Machine-learning estimates, not calculations

estimated HSE06 hybrid DFT gives an Al_B-Re_B pair in h-BN a binding energy for Al_B^0 + Re_B^+ ⇌ (Al_B–Re_B)^+ (energy cost of separating the pair) of 0.44 eV.

ML-estimated HSE06 hybrid DFT predicts that a P_O-Y_Hf pair in monoclinic HfO2 in No. 14 has a binding energy for P_O^- + Y_Hf^- ⇌ (P_O–Y_Hf)^2- (energy cost of separating the pair) of -0.25 eV.

surrogate HSE06 hybrid DFT gives a substitutional Ru impurity at the C site complexed with a substitutional vanadium impurity at the Si site in 4H-SiC in No. 186 a binding energy for neutral pair from neutral constituents (energy cost of separating the pair) of 1.97 eV.

estimated HSE06 hybrid DFT gives an O_Ge-K_i pair in diamond-cubic Ge in No. 227 a binding energy for neutral pair from neutral constituents (energy cost of separating the pair) of 1.34 eV.

ML-predicted HSE06 hybrid DFT gives a H_C-P_C pair in cubic C in No. 227 a binding energy for H_C^3- + P_C^+ ⇌ (H_C–P_C)^2- (energy cost of separating the pair) of 5.29 eV.

ML-predicted HSE06 hybrid DFT predicts that a Ge_Zn-O_i pair in monoclinic ZnGaInO4 in No. 10 (ordered alloy) has a binding energy for neutral pair from neutral constituents (energy cost of separating the pair) of 2.18 eV.

surrogate HSE06 hybrid DFT predicts that Hf on Sr's site next to Si on Ti's site in tetragonal SrTiO3 in I4/mcm has a binding energy for Hf_Sr^+ + Si_Ti^0 ⇌ (Hf_Sr–Si_Ti)^+ (energy cost of separating the pair) of -0.07 eV.

ML-predicted HSE06 hybrid DFT predicts that a Ga_Zn-Te_Se pair in zinc-blende ZnSe has a binding energy for Ga_Zn^- + Te_Se^0 ⇌ (Ga_Zn–Te_Se)^- (energy cost of separating the pair) of 0.28 eV.